Estimates, from a fitted model

# ML-estimated thermal conductivity k [W/(m K)]; ML-estimated bulk modulus B [gigapascals]; ML-estimated Debye temperature [K]; ML-estimated mean atomic volume [Å³]
Ba3Mg6Ga2Sb6As2: 1.41 40 244 29.1
CuRhSe4: 2.52 80 248 19.28
BiGaOSe2: 1.16 48 197 22.2
MgTe2Hg: 1.11 38 155 33.0
AgF4Rh: 1.71 71 230 13.47
BaAu1.53B0.47O4: 2.19 75 238 15.32
Na2CaCl4(H2O)2: 1.08 23 288 16.51
magnesium germanium phosphide: 21.5 71 400 21.9
Ca4GdLa3O10: 1.41 110 421 15.42
V4Te4Ge: 1.91 46 228 21.8
Sm6Eu2V2S6O11: 2.30 110 330 16.14
KCaF3: 4.44 50 419 16.75
CrSbOs: 7.2 160 326 17.07
NiSb3: 21.3 90 239 23.1
La0.4Ca0.6FeAs2: 1.74 75 295 19.82
BaBi0.05I1.95: 0.65 21 138 42.4